Surrogate-model predictions

With estimated r2SCAN+rVV10, we obtain for YSi(001) on a ScB2(10-11) substrate a work of separation of 2.07 J/m².
With estimated r2SCAN+rVV10, we obtain for YZn(110) on a NbTe4(100) substrate a work of separation of 1.79 J/m².
Calculations on CuAu3(111) on a hexagonal C(0001) substrate with estimated r2SCAN+rVV10 yield a work of separation of 0.45 J/m².
Calculations on LaOF(100) on a MgH2(110) substrate with estimated r2SCAN+rVV10 yield a work of separation of 0.69 J/m².
Calculations on P-6m2 MoC(10-10) on I4/mmm TiGa3(112) with estimated r2SCAN+rVV10 yield a work of separation of 3.3 J/m².
With estimated r2SCAN+rVV10, we obtain for NiAl(110) on AlN(10−10) (wurtzite structure) (remark: this method failed its lab check) a work of separation of 2.27 J/m².
Calculations on Ti3AlC(110) on an YZn(100) substrate with estimated r2SCAN+rVV10 yield a work of separation of 3.43 J/m².
With estimated r2SCAN+rVV10, we obtain for NaBr(110) on a Pr2O2Te(103) substrate a work of separation of 0.55 J/m².